Machine-learning estimates, not calculations

ML-estimated HSE06 gives a nearest-neighbor pair of substitutional rhenium on the tungsten sublattice and beryllium replacing a tungsten atom in 2H-WSe2 in P63/mmc a defect-pair binding energy for Be_W(-3) + Re_W(0) → Be_W–Re_W(-3) of 1.12 eV.
ML-predicted HSE06 predicts that the F_i-Na_i complex in c-In2O3 has a pair binding energy for a Fermi level at the host's own trapped hole's level of 0.13 eV.
ML-predicted HSE06 predicts that Ba at a site normally held by Si in the first coordination shell of one Hf atom in place of a host Si atom in α-quartz SiO2 has a stabilization energy of the pair in Ba_Si(+2) + Hf_Si(0) → Ba_Si–Hf_Si(+2) of 0.85 eV.
ML-predicted HSE06 gives Zr replacing an Al atom beside Sr at an Al site in α-Al2O3 a complex binding energy, Sr_Al(+1) + Zr_Al(+1) → Sr_Al–Zr_Al(+2) of 0.15 eV.
ML-HSE06 predicts that Mg on In's site next to Nb on In's site in crystalline InGaZnO4, with Ga and Zn ordered in rows has a binding energy (positive if they attract) (Mg_In(-1) + Nb_In(+2) → Mg_In–Nb_In(+1)) of 0.78 eV.
ML-HSE06 predicts that the first-neighbour pair formed by the Lu-on-C substitution and substitutional P on the Si site in 4H-SiC has a binding energy (positive if they attract) (Lu_C(+2) + P_Si(+1) → Lu_C–P_Si(+3)) of 0.03 eV.
surrogate HSE06 predicts that the nearest-neighbour configuration of an extra K atom between lattice sites and C at a site normally held by S in zinc-blende ZnS has an energy lowering upon pairing, C_S(-1) + K_i(+1) → C_S–K_i(0) of 1.01 eV.
ML-HSE06 gives S on O's site next to interstitial F in monoclinic Ga2O3 an energy lowering upon pairing, S_O(+4) + F_i(0) → S_O–F_i(+4) of 1.57 eV.
estimated HSE06 gives As substituting for C and the Cl interstitial side by side in diamond an energy lowering upon pairing, As_C(+1) + Cl_i(0) → As_C–Cl_i(+1) of 0.06 eV.
ML-predicted HSE06 gives a nearest-neighbor pair of Mo on the Ga site and an In atom occupying a Ga site in zinc-blende GaSb in F-43m a binding energy (positive if they attract) (between neutral defects) of 0.05 eV.
ML-predicted HSE06 predicts that a complex of an O vacancy and an extra, interstitial Be atom in monoclinic ZrO2 has an energy released by the reaction v_O(0) + Be_i(+2) → v_O–Be_i(+2) of 1.29 eV.
surrogate HSE06 gives the Cu_i-F_i complex in m-HfO2 a binding energy (positive if they attract) (Cu_i(+2) + F_i(0) → Cu_i–F_i(+2)) of 0.57 eV.